Rough figures, taken from calculations and perturbed at random.

The approximate r2SCAN meta-GGA prediction for the E_seg (relative to bulk In₀.₅Ga₀.₅As) of an interstitial fluorine atom at the interface of In₀.₅Al₀.₅As grown on (001)-oriented In₀.₅Ga₀.₅As (0.72×10¹⁴ cm⁻²) is about -0.61 eV.
With exchange and correlation described by approximate HSE06 hybrid DFT, the segregation energy relative to bulk silicon for thallium occupying the silicon site at the interface of GaP grown on (001)-oriented silicon (1.69×10¹⁴ cm⁻²) is about -0.7 eV.
Method: approximate HSE06 hybrid DFT; property: E_seg (relative to bulk Si₀.₅Ge₀.₅); structure: substitutional P on Ge or Si sites at the Si₀.₅Ge₀.₅/Si(110) interface (1.19×10¹⁴ cm⁻²) (remark: the alloy is an ordered stand-in); value: -0.11 eV.
Approximate HSE06 hybrid DFT predicts the segregation energy relative to bulk silicon for Mg substituting for Ge or Si at the Ge/Si(110) heterointerface (1.59×10¹⁴ cm⁻²) to be -1.03 eV.
What does approximate HSE06 hybrid DFT give for the E_seg (relative to bulk Al₀.₂₅Ga₀.₇₅N) of As in place of N at the interface of Al0.25Ga0.75N on GaN(0001) (2.85×10¹⁴ per cm²)? about -0.30 eV.
This section concerns interstitial F at the Si₀.₅Ge₀.₅/Si(111) interface (1.95×10¹⁴ cm⁻²) (remark: the alloy is an ordered stand-in), whose E_seg (relative to bulk Si₀.₅Ge₀.₅) in approximate HSE06 hybrid DFT is about -0.06 eV.
The E_seg (relative to bulk Si₀.₇₅Ge₀.₂₅) that approximate r2SCAN meta-GGA assigns to H as an interstitial at the interface of Si0.75Ge0.25 on Si(001) (0.84×10¹⁴ per cm²) (remark: the alloy is an ordered stand-in) is -0.02 eV.
With exchange and correlation described by approximate r2SCAN meta-GGA, the E_seg (relative to bulk Si₀.₇₅Ge₀.₂₅) for the Si/Si₀.₇₅Ge₀.₂₅(001) heterostructure with Te replacing an interfacial Ge or Si atom (1.66×10¹⁴ cm⁻²) (remark: the alloy is an ordered stand-in) is about -0.07 eV.
In the approximate r2SCAN meta-GGA description of substitutional Te on Ge or Si sites at the Ge/Si₀.₂₅Ge₀.₇₅(001) interface (1.59×10¹⁴ cm⁻²) (remark: the alloy is an ordered stand-in), the segregation energy relative to bulk germanium is about -0.1 eV.
Note on antimony sitting on arsenic or phosphorus sites where the In₀.₅Ga₀.₅P layer meets the underlying GaAs(001) (0.78×10¹⁴ cm⁻²): E_seg (relative to bulk In₀.₅Ga₀.₅P) with approximate r2SCAN meta-GGA is -0.1 eV.
Checked the approximate r2SCAN meta-GGA E_seg (relative to bulk In₀.₅Ga₀.₅As) for Zn in place of Ga or In at the interface of In0.5Ga0.5As on InP(001) (0.72×10¹⁴ per cm²) and got 0.0 eV.
The table lists the approximate HSE06 hybrid DFT segregation energy relative to bulk silicon for In in place of Ge or Si at the interface of Si0.5Ge0.5 on Si(001) (1.69×10¹⁴ per cm²) (remark: the alloy is an ordered stand-in) as about -0.3 eV.
Result for substitutional Be on Ge or Si sites at the Si₀.₅Ge₀.₅/Si(001) interface (1.69×10¹⁴ cm⁻²) (remark: the alloy is an ordered stand-in), approximate r2SCAN meta-GGA level, segregation energy relative to bulk silicon: -0.53 eV.
Approximate r2SCAN meta-GGA predicts the segregation energy relative to bulk silicon for the Na interstitial at the interface between the Si layer and the underlying Si₀.₇₅Ge₀.₂₅(001) (0.83×10¹⁴ cm⁻²) (remark: the alloy is an ordered stand-in) to be -0.14 eV.
In this work, the segregation energy relative to bulk silicon for interstitial Li at the Si₀.₇₅Ge₀.₂₅/Si(110) interface (0.6×10¹⁴ cm⁻²) (remark: the alloy is an ordered stand-in) at the approximate r2SCAN meta-GGA level is -0.2 eV.
